At the ML-DFT-r2SCAN level, monoclinic MoNTa2 [P21/c, No. 14] shows an estimated band gap of 0.00 eV.

According to ML-r²SCAN+rVV10, rhombohedral AgGe2SbTe4 [R3m, No. 160] has an estimated band gap of 0.30 eV.

According to ML-DFT-r2SCAN, Mg7Hg8NiO16 [C2/m] has an estimated band gap of 1.24 eV.

At the ML-DFT-r2SCAN level, Tm3Al2Fe4O15 [P21] (remark: 4f levels left out) shows an estimated band gap of 0.28 eV.

At the ML-DFT-r2SCAN level, tetragonal ordered Sr0.75Ca0.25NbS3 [P-4m2, No. 115] shows an estimated band gap of 0.00 eV.

At the ML-DFT-r2SCAN level, monoclinic O36OsSi12Ti5 [C2, No. 5] shows an estimated band gap of 0.83 eV.

At the ML-DFT-r2SCAN level, hexagonal Ca3N9Np2Y [P63/mmc, No. 194] shows an estimated band gap of 0.36 eV.

According to ML-r²SCAN+U, monoclinic Ir2NiO5 [C2/m, No. 12] has an estimated band gap of 0.00 eV.

According to ML-DFT-r2SCAN, hexagonal Li3O [P63/mcm, No. 193] has an estimated band gap of 0.00 eV.

According to ML-DFT-r2SCAN, orthorhombic BaO11P6Ra [Cmc21, No. 36] has an estimated band gap of 4.09 eV.

According to ML-r²SCAN+U+rVV10, monoclinic F6ScY [C2/m, No. 12] has an estimated band gap of 7.25 eV.

According to ML-DFT-r2SCAN, orthorhombic Mo5Ta [Cmmm, No. 65] has an estimated band gap of 0.00 eV.